Machine-learning estimates for possibly hypothetical materials (not calculations):

[ML-r2SCAN+rVV10 with HSE06 band edges] P6/mmm TaB2(10-11) on P-3m1 CaZn2As2(0001) (remark: this method failed a lab check): n-type barrier height = 0.81 eV